# Surrogate-model predictions for known or invented materials (not simulated directly)

[ML-r2SCAN] calcium aluminum germanide (Ca7Al4Ge6) in Amm2: K_0 = 52 GPa